Properties predicted by machine learning for real and hypothetical materials.

Ca₃SiO (Imma, No. 74), nitrogen at the oxygen position by ML-HSE06 (remark: further charges may be stable) → charge-state transition level (−1/0) under the CBM 0.66 eV
KCuCdSeS₄ (I4̄, No. 82), potassium vacancy defect by ML-r²SCAN with HSE06 band edges (remark: further charges may be stable) → charge-state transition level (−1/0) under the CBM 1.87 eV
InSb (F-43m), Sn on Sb's site by ML-r²SCAN+rVV10 with HSE06 band edges (remark: further charges may be stable) → charge-state transition level (−1/0) under the CBM 0.30 eV
Sr4Ga2O7 (P21/c), Ga vacancy by ML-r²SCAN with HSE06 band edges (remark: further charges may be stable) → charge-state transition level (−1/0) under the CBM 3.12 eV
AgMg₂AlSe₄ (I4̄2m, No. 121), silver on the magnesium site by ML-r²SCAN with HSE06 band edges (remark: further charges may be stable) → charge-state transition level (−1/0) under the CBM 2.02 eV
YSc3O6 (Ia-3), Mg on Sc's site by ML-HSE06 (remark: further charges may be stable) → charge-state transition level (−1/0) under the CBM 4.45 eV
beryllium monosulfide (I4̄3m, No. 217), sulfur vacancy defect by ML-HSE06 (remark: further charges may be stable) → charge-state transition level (−1/0) under the CBM 0.29 eV
calcium magnesium silicide (Pnma, No. 62), scandium at the calcium position by ML-r²SCAN with HSE06 band edges (remark: further charges may be stable) → charge-state transition level (−1/0) under the CBM 0.01 eV
CdZr(BO3)2 (R-3c), Zr on Cd's site by ML-r²SCAN with HSE06 band edges (remark: further charges may be stable) → charge-state transition level (−1/0) under the CBM 0.64 eV
hafnium(IV) sulfide (R3̄m, No. 166), phosphorus at the sulfur position by ML-r²SCAN+rVV10 with HSE06 band edges (remark: further charges may be stable) → charge-state transition level (−1/0) under the CBM 1.13 eV
dicalcium stannate (Pbam, No. 55), nitrogen at the oxygen position by ML-HSE06 (remark: further charges may be stable) → charge-state transition level (−1/0) under the CBM 2.09 eV
barium monoselenide (Fm3̄m, No. 225), polonium at the selenium position by ML-DD-RSH-CAM (remark: further charges may be stable) → charge-state transition level (−1/0) under the CBM 0.05 eV
Na₃Cs₃W₂O₆F₆ (R3̄, No. 148), oxygen vacancy defect by ML-HSE06 (remark: further charges may be stable) → charge-state transition level (−1/0) under the CBM 0.41 eV
calcium monoselenide (P4₂/mnm, No. 136), selenium self-interstitial by ML-HSE06 (remark: further charges may be stable) → charge-state transition level (−1/0) under the CBM 1.03 eV
BaGe₂P₂ (P4₂mc, No. 105), boron at the phosphorus position by ML-r²SCAN with HSE06 band edges (remark: further charges may be stable) → charge-state transition level (−1/0) under the CBM 0.66 eV
Zn₄V₂O₉ (P2₁, No. 4), lithium at the zinc position by ML-r²SCAN with HSE06 band edges (remark: further charges may be stable) → charge-state transition level (−1/0) under the CBM 3.20 eV